Wherever a method is named below, the value is a machine-learned estimate of what it would give, not a calculation or measurement. Some random noise has been added.

The predicted solute segregation energy (energy with the dopant at its preferred interface site less that with it in the semiconductor) for one C atom in an interstitial position where HfGe2 (C49) meets Ge(001) (remark: an idealized interface), using ML-predicted r2SCAN, is -3.30 eV.
For the ZrGe2/Ge(111) interface with the Ga_Ge substitutional defect (remark: an idealized interface), the ML-predicted r2SCAN dopant segregation energy (best interface site relative to the semiconductor interior, negative if the interface is preferred) is about -0.7 eV.
For the solute segregation energy (energy with the dopant at its preferred interface site less that with it in the semiconductor) of Be substituting for Ge at the plane of contact between Mo2N and Ge(001) (remark: an idealized interface), ML-predicted r2SCAN yields -0.3 eV.
Q: What is the ML-predicted r2SCAN interface segregation energy (lowest-energy interface site minus semiconductor bulk site) for a single Mo interstitial at the interface of Si(111) with an overlayer of Zr (remark: an idealized interface)? A: about -3.39 eV.
The predicted interface segregation energy for an extra W atom between lattice sites at the Si(110) face beneath a layer of FeCo2Si (remark: an idealized interface), using ML-predicted r2SCAN, is -2.7 eV.
Modelling vanadium at an interstitial site at the Ge(001) face beneath a layer of NiAs (NiAs type) (remark: an idealized interface) with ML-predicted r2SCAN, one finds that the dopant segregation energy (positive if the dopant prefers the semiconductor interior to every interface site) is about -3.4 eV.
